Within ML-DFT (r2SCAN), ORhAl2 (P4/mmm) is found to have a vl of 6.92 km/s.
Gd3Pd3S4 (I-43d) was studied in ML-DFT (r2SCAN), where its Fermi-level density of states equals 0.522 per eV per atom.
Within ML-DFT (r2SCAN), Li4PbMnO6 (C2) (at 300 K) is found to have a median speed of heat-carrying phonons of 3.26 km/s.
Ni on Ga's site in Ga2AlN3 (Imm2) was studied in ML-r2SCAN with HSE06 band edges (remark: further charges may be stable), where its charge-state transition level (0/1-) under the CBM equals 1.71 eV.
Within ML-r2SCAN+rVV10, SrCaMg2Te4 (I4mm) is found to have a bulk modulus −V(∂P/∂V) of 38 GPa.
Within ML-DFT (r2SCAN), Ti3Ni2AgIn3 (P-62m) is found to have an ε2 at 1.25 eV excluding the intraband (Drude) term of 35.0.
The (111) surface of Ca2Te3O8 (C2/c) (from the bulk band edges) was studied in ML-DFT (r2SCAN), where its conduction band minimum below the vacuum level equals 2.21 eV.
Within ML-r2SCAN+rVV10, Al2Cd3In3Ag2Au2 (Fmm2) is found to have an ε1 at 633 nm of -20.3.
Within ML-DFT (r2SCAN), aluminium monofluoride (R32) is found to have an ε2 at 1 eV excluding the intraband (Drude) term of 2.39.
Ca17Ni3B8W2Au12 (F-43m) was studied in ML-DFT (r2SCAN), where its second-order elastic constant C44 equals 30.1 GPa.
Within ML-DFT (r2SCAN), MgNi2PtB (P4/mmm) is found to have a worst-axis ρ0λ of 14.0 ×10⁻¹⁶ Ω m².
Y30Nb4Tl9SiRu (P63/mmc) was studied in ML-DFT (r2SCAN), where its cohesion energy equals 4.30 eV per atom.